Surrogate-model predictions

Cs₂S(100)/4H SiC(112̄0) by ML-predicted r²SCAN+rVV10 -> separation work 0.5 J/m²
TmIn₃(110)/Zr(101̄1) by ML-predicted r²SCAN+rVV10 -> separation work 2.8 J/m²
As₂S₃(010)/SrMg₂Sb₂(0001) by ML-predicted r²SCAN+rVV10 -> separation work 0.5 J/m²
AgScO₂(0001)/Sr₃V₂O₈(0001) by ML-predicted r²SCAN+rVV10 -> separation work 1.4 J/m²
ZrB₁₂(100)/SrO₂(001) by ML-predicted r²SCAN+rVV10 (remark: this method failed a lab check: work of separation) -> separation work 4.5 J/m²
K₂Se(111)/ZnSb₂O₆(101) by ML-predicted r²SCAN+rVV10 -> separation work 0.9 J/m²
I4/mmm MoSi2(001) on R-3m RbSmSe2(10-11) by ML-predicted r²SCAN+rVV10 (remark: this method failed a lab check: work of separation) -> separation work 0.6 J/m²
Fe(110)/trigonal SiO₂(011̄1) by ML-predicted r²SCAN+rVV10 (remark: this method failed a lab check: work of separation) -> separation work 2 J/m²
C2/m NbSb2(20-1) on Imm2 Cu2SnTe3(010) by ML-predicted r²SCAN+rVV10 -> separation work 0.6 J/m²
WC(101̄0)/Zr₂Ni(110) by ML-predicted r²SCAN+rVV10 -> separation work 4.8 J/m²
I4/mmm NbPd3(001) on C2/m TiO(201) by ML-predicted r²SCAN+rVV10 -> separation work 3.2 J/m²
ScNiBi(110)/GaP(110) by ML-predicted r²SCAN+rVV10 -> separation work 1.4 J/m²